# Neural-network predictions for known or invented materials

compound & symmetry & functional & ΔE$_{f}$ [eV/atom] \\
\hline
CaGe2S4 & Pnma & ML-DFT-r2SCAN & -0.9 \\